## Ag7As25S23Te45 glass
ML-r²SCAN+rVV10 results
remark: a learned potential made the glass
Young's modulus: 22 GPa

## orthorhombic BaPtO3 (Pbca, no. 61)
ML-r²SCAN results
formation energy: -1.7 eV per atom

## monoclinic Tl4Hf3Ti9N16 (Pm, no. 6)
ML-r²SCAN results
predicted band gap: 0.0 eV

## monoclinic CsY2TiTl3As7 (P2/m, no. 10)
ML-r²SCAN results
formation energy: -0.7 eV per atom

## hexagonal Ba2MnTe2F2 (P63/mmc, no. 194)
ML-HSE results
electronic permittivity: 5.2

## cubic ZnS(100)/tetragonal CuBS2(110) heterostructure
ML-r²SCAN+rVV10 with HSE06 band edges results
valence offset (film less substrate): -0.1 eV

## monoclinic Mo2Si(P2O7)2 (C2/c, no. 15)
ML-r²SCAN+U results
shear modulus: 39 GPa

## monoclinic Al3GaAg4Te4S4 (C2/c, no. 15), S vacancy
ML-HSE results
remark: further charges may be stable
transition level above valence band (0/-1): 1.6 eV

## orthorhombic LaRh(111)/cubic SrTe(100)
ML-r²SCAN+rVV10 with HSE06 band edges results
remark: this method failed a lab check
electron barrier: 0.4 eV

## Y0.46Ti0.34Ta0.2O1.87 glass
ML-r²SCAN+rVV10 results
remark: a learned potential made the glass
Young's modulus: 115 GPa

## orthorhombic In2S3 (Pbcn, no. 60), Ta atom occupying an In lattice site
ML-HSE results
remark: further charges may be stable
transition level above valence band (+1/0): 1.6 eV

## Ga2TeSe2 (I41md)
ML-rev-vdW-DF2 results
predicted band gap: 1.6 eV

## amorphous La54Pd40Mg6 oxide
ML-r²SCAN results
remark: a learned potential made the glass
static dielectric constant: 20

## CuIn (P6/mmm), (0001) surface
ML-r²SCAN results
surface energy: 0.9 J/m²

## hexagonal Ca3V2O3W4 (P63, no. 173)
ML-r²SCAN results
remark: without LO-TO splitting
highest zone-center phonon frequency: 578 cm⁻¹

## Hf (P6/mmm), dilute Cu solute
ML-r²SCAN results
heat of solution from its element: 0.7 eV

## Ni(001) on SnO2-ended BaSnO3(001) (cubic perovskite structure)
ML-r²SCAN+rVV10 with HSE06 band edges results
electron barrier: 0.0 eV

## triclinic PuZnHg7As2S2Cl10 (P-1, no. 2)
ML-HSE results
predicted band gap: 1.8 eV

## Ni24Ge7Sb (Imm2)
ML-r²SCAN results
shear modulus: 78 GPa

## amorphous Si82Al10B8 oxide
ML-r²SCAN+rVV10 results
remark: a learned potential made the glass
Young's modulus: 65 GPa

## Pt3Ga deposited on ZnO(10-10)
ML-r²SCAN with HSE06 band edges results
remark: this method failed a lab check
electron barrier: 0.2 eV

## hexagonal Cr2AlC(0001)/hexagonal CdBr2(0001) [4H polytype]
ML-r²SCAN+rVV10 with HSE06 band edges results
remark: this method failed a lab check
electron barrier: 0.4 eV

## BaIrZnIn2 (P4/mmm)
ML-r²SCAN results
shear modulus: 33 GPa

## PrRhI (P-3m1)
ML-r²SCAN results
bulk modulus: 25 GPa